Estimates, from a fitted model

For each compound: ML-estimated atomic volume Ω [Å³]; ML-estimated Young's modulus [GPa]; ML-estimated θ_D [K]; ML-estimated melting point [kelvin]; ML-estimated thermal conductivity κ [W m⁻¹ K⁻¹]
Ho₂Si₇Rh₁₅, 14.22 230 364 1934 10
DyZnSb (#216), 23.5 106 269 1665 12
CsAl(SO4)2, 14.61 57 365 1033 2.2
H₅ReC₅NFO₄, 11.10 20.0 253 503 1.9
Fe2C15I2Br8O, 23.4 13.6 153 670 2.3
Pb3Os2, 21.7 101 171 1203 4.0
Sr3H20P6C6O22, 10.49 38.3 358 723 1.6
ScAg5S4O16, 13.07 41.1 266 880 0.8
Ag3Ni2SbO6, 12.27 107 311 1408 2.8
Rb₃La(AsO₄)₂, 17.50 60 292 1469 1.4
Na₄GeS₄, 22.6 30.9 277 1023 1.4
HoAu₃H₇, 11.03 52 199 732 7.2
Ca₀.₈₄Co₀.₁₆O, 13.32 174 577 2117 4.4
TmFe₃Sb₂, 17.79 119 275 1469 6.1
CsMgP, 29.2 43.3 247 1299 2.7
KBaFeSi₂O₇, 14.66 88 411 1534 2.3
KCsSnF6, 17.99 28.6 209 964 1.6
BaC₂F₆O₆Te₂, 14.73 34.2 223 651 1.0
Ba₃SrRhO₆, 16.54 114 306 1798 1.6
Hf2GaGe3, 17.70 184 350 1579 13
ErSI, 32.1 37.1 166 1699 2.0
Tb₂Ni₂Sn₃ (#65), 20.8 115 279 1507 12
Rb₄MnAs₃O₁₀, 17.37 47.3 272 1132 1.5
SrNiBi, 26.5 63 193 1235 12